Surrogate-model predictions

Pm-3m TmTl(111) on Pmc21 AlInN2(100) [wurtzite (11-20)]; surrogate r2SCAN+rVV10 (remark: this method failed a lab check: work of separation); interfacial work of separation 2.46 J m⁻²
L12 trinickel silicide (110) deposited on cubic Sr₃SnO(100); surrogate r2SCAN+rVV10; interfacial work of separation 2.58 J m⁻²
tetragonal scandium phosphate (110) deposited on delafossite cuprous chromite (11̄02); surrogate r2SCAN+rVV10; interfacial work of separation 0.98 J m⁻²
orthorhombic gadolinium aluminate (001) deposited on orthorhombic germanium selenide (001); surrogate r2SCAN+rVV10; interfacial work of separation 0.61 J m⁻²
I4/mmm Ba4Sb2O(001) on F-43m BeTe(110); surrogate r2SCAN+rVV10; interfacial work of separation 0.29 J m⁻²
bcc tungsten(100) deposited on tetragonal zinc diphosphide (001); surrogate r2SCAN+rVV10 (remark: this method failed a lab check: work of separation); interfacial work of separation 3.27 J m⁻²
rock-salt mercury polonide (100) deposited on rock-salt magnesium oxide (100); surrogate r2SCAN+rVV10 (remark: this method failed a lab check: work of separation); interfacial work of separation 0.49 J m⁻²
interface between tin(100) and sodium oxide (110); surrogate r2SCAN+rVV10 (remark: this method failed a lab check: a work of adhesion's change between two substrates); interfacial work of separation 0.96 J m⁻²
rhombohedral diyttrium carbide (101̄4) deposited on hexagonal strontium(0001); surrogate r2SCAN+rVV10; interfacial work of separation 1.09 J m⁻²
P4/nmm TaMoN(001) on Pmmn TaNi3(010); surrogate r2SCAN+rVV10; interfacial work of separation 3.68 J m⁻²
rhombohedral diyttrium carbide (101̄4) deposited on orthorhombic Ru₂Si(010); surrogate r2SCAN+rVV10; interfacial work of separation 3.09 J m⁻²
orthorhombic zinc orthostannate (100) [spinel (110)] deposited on trigonal tellurium(101̄0); surrogate r2SCAN+rVV10; interfacial work of separation 0.71 J m⁻²
tetragonal MnIr(112) deposited on orthorhombic scandium monosilicide (111); surrogate r2SCAN+rVV10; interfacial work of separation 3.68 J m⁻²
cubic zinc selenide (100) deposited on cubic gallium phosphide (110); surrogate r2SCAN+rVV10; interfacial work of separation 0.86 J m⁻²
interface between thallium(0001) and α-cristobalite-type silica(111); surrogate r2SCAN+rVV10 (remark: this method failed a lab check: a work of adhesion's change between two substrates); interfacial work of separation 0.42 J m⁻²
cubic hafnium nitride (100) deposited on orthorhombic iron diselenide (010); surrogate r2SCAN+rVV10 (remark: this method failed a lab check: work of separation); interfacial work of separation 1.59 J m⁻²
tetragonal thorium oxysulfide (001) deposited on antifluorite lithium oxide (111); surrogate r2SCAN+rVV10; interfacial work of separation 0.3 J m⁻²
orthorhombic cobalt monoboride (110) deposited on tetragonal Sr₂Nb₅O₉(001); surrogate r2SCAN+rVV10; interfacial work of separation 1.95 J m⁻²
rhombohedral CaGa₂As₂(112̄0) deposited on anti-Ruddlesden–Popper Ca₄Bi₂O(001); surrogate r2SCAN+rVV10; interfacial work of separation 0.6 J m⁻²
monoclinic Nb₂Se(001) deposited on trigonal lanthanum oxyselenide (0001); surrogate r2SCAN+rVV10 (remark: this method failed a lab check: work of separation); interfacial work of separation 0.95 J m⁻²
cubic YIr₂(100) deposited on olivine-type calcium orthogermanate (100); surrogate r2SCAN+rVV10 (remark: this method failed a lab check: work of separation); interfacial work of separation 1.52 J m⁻²
hexagonal hafnium(0001) deposited on L12 ThRh₃(100); surrogate r2SCAN+rVV10; interfacial work of separation 5.97 J m⁻²
cubic chromium nitride (100) deposited on tetragonal copper gallium diselenide (101); surrogate r2SCAN+rVV10; interfacial work of separation 1.06 J m⁻²
tetragonal AgLaOS(102) deposited on cubic barium stannate (110); surrogate r2SCAN+rVV10; interfacial work of separation 1.25 J m⁻²
cubic PmPo(100) deposited on orthorhombic GeAsSe(001); surrogate r2SCAN+rVV10 (remark: this method failed a lab check: work of separation); interfacial work of separation 0.63 J m⁻²
tetragonal titanium hydride (101) deposited on tetragonal tantalum arsenide (103); surrogate r2SCAN+rVV10; interfacial work of separation 1.74 J m⁻²
cubic cobalt disilicide (111) deposited on marcasite-type copper diselenide (010); surrogate r2SCAN+rVV10; interfacial work of separation 1.22 J m⁻²
tetragonal lanthanum oxybromide (001) deposited on triclinic Nb₂Se₉(010); surrogate r2SCAN+rVV10; interfacial work of separation 0.2 J m⁻²
orthorhombic Hf₃AlN(010) deposited on cubic germanium(110); surrogate r2SCAN+rVV10 (remark: this method failed a lab check: work of separation); interfacial work of separation 3.65 J m⁻²
P63/mcm Hf5Ge3(10-10) on Pm-3m Ti3AlN(100); surrogate r2SCAN+rVV10; interfacial work of separation 3.39 J m⁻²
tetragonal InGaP₂(100) [zincblende (110)] deposited on cubic copper(I) iodide (100); surrogate r2SCAN+rVV10; interfacial work of separation 0.49 J m⁻²
P63/mmc SrIn2P2(0001) on P21/c SrBiO3(011); surrogate r2SCAN+rVV10; interfacial work of separation 1.3 J m⁻²